Properties predicted by machine learning for known or invented materials (not first-principles results).

When Hg$_{0.3125}$Cd$_{0.6875}$S$_{0.875}$Se$_{0.125}$/In$_{0.75}$Al$_{0.25}$As$_{0.625}$P$_{0.375}$ on InP(001) is calculated with ML-HSE06 + spin-orbit coupling (remark: this method failed a lab check), the hole barrier from the first layer into the second is -0.72 eV.

We ran ML-HSE06 + spin-orbit coupling on In$_{0.4375}$Al$_{0.25}$Ga$_{0.3125}$As$_{0.375}$P$_{0.625}$/AlAs on GaAs(001) (remark: this method failed a lab check) and found that its hole barrier from the first layer into the second is 0.19 eV.

When Al$_{0.25}$Ga$_{0.75}$As$_{0.375}$P$_{0.625}$/GaAs on Ge(110) is calculated with ML-HSE06 + spin-orbit coupling (remark: this method failed a lab check), the hole barrier from the first layer into the second is -0.35 eV.

When ZnSeTe (Te fraction 0.3125)/InAlAs (In fraction 0.125) on GaAs(001) is calculated with ML-HSE06 + spin-orbit coupling (remark: this method failed a lab check), the hole barrier from the first layer into the second is 0.03 eV.

When In0.125Al0.875As/In0.25Ga0.75P on GaAs(001) is calculated with ML-HSE06 + spin-orbit coupling (remark: this method failed a lab check), the hole barrier from the first layer into the second is -0.03 eV.

When In$_{0.5625}$Al$_{0.0625}$Ga$_{0.375}$As/InAlAs (In fraction 0.0625) on GaAs(001) is calculated with ML-HSE06 + spin-orbit coupling (remark: this method failed a lab check), the hole barrier from the first layer into the second is 0.65 eV.

When AlGaP (Al fraction 0.6875)/Al$_{0.5}$Ga$_{0.5}$As$_{0.25}$P$_{0.75}$ on GaAs(110) is calculated with ML-HSE06 + spin-orbit coupling (remark: this method failed a lab check), the hole barrier from the first layer into the second is -0.21 eV.

We ran ML-HSE06 + spin-orbit coupling on In$_{0.3125}$Ga$_{0.6875}$As$_{0.1875}$Sb$_{0.8125}$/AlGaSb (Al fraction 0.6875) on Hg$_{0.25}$Mg$_{0.75}$Se(110) (remark: this method failed a lab check) and found that its hole barrier from the first layer into the second is 0.27 eV.

We ran ML-HSE06 + spin-orbit coupling on InAlN (In fraction 0.0625)/InAlN (In fraction 0.1875) on GaN(0001) (remark: this method failed a lab check) and found that its hole barrier from the first layer into the second is -0.25 eV.

When In0.4375Ga0.5625As/GaAs0.875P0.125 on GaAs(110) is calculated with ML-HSE06 + spin-orbit coupling (remark: this method failed a lab check), the hole barrier from the first layer into the second is 0.26 eV.

We ran ML-HSE06 + spin-orbit coupling on In$_{0.6875}$Al$_{0.25}$Ga$_{0.0625}$As/AlPSb (Sb fraction 0.5625) on In$_{0.25}$Al$_{0.75}$As(001) (remark: this method failed a lab check) and found that its hole barrier from the first layer into the second is -0.05 eV.

When AlAsSb (Sb fraction 0.4375)/In$_{0.5}$Al$_{0.5}$As$_{0.625}$Sb$_{0.375}$ on InAs(001) is calculated with ML-HSE06 + spin-orbit coupling (remark: this method failed a lab check), the hole barrier from the first layer into the second is -0.08 eV.